Values estimated by a neural network (not simulated directly).

When amorphous Hf65Al20Sc15 oxynitride with 66% N is calculated with ML-r2SCAN+rVV10 (remark: a learned potential made the glass), the formation energy is -2.32 eV/atom.
When cubic Y7AlCrNi (space group Fm-3m, no. 225) is calculated with ML-DFT-r2SCAN, the bulk modulus is 51.8 GPa.